Estimates, from a fitted model

For each compound: ML-estimated enthalpy of formation from the elements [eV/atom]; ML-estimated bulk modulus [GPa]
I4 Pb3 -0.54, 16.9
Ca2 Hg1 N2 -0.67, 75
monoclinic Li2 O3 Os1 (C2/c, no. 15) -1.69, 108
Br10 Ca1 O6 P4 -1.51, 12.3
In2 Ru1 -0.15, 127
Ca2 O1 -2.14, 41.1
CdLiClO -1.74, 56
As5 Eu1 O14 -1.74, 65
tetragonal Gd0.7185Sc0.2395Nb0.112Co0.93 (P4/mmm, no. 123) -0.23, 79
HfAl0.9Zn2.1 -0.40, 109
Ag3 As1 0.03, 86
La1 Rh1 S3 -1.49, 98
CaF20Se3 -1.95, 9.2
B3 Hg3 O9 Sm1 -2.03, 104
Sc2 Tb1 -0.11, 49.8
K9Sb3RuSe14 -0.86, 16.5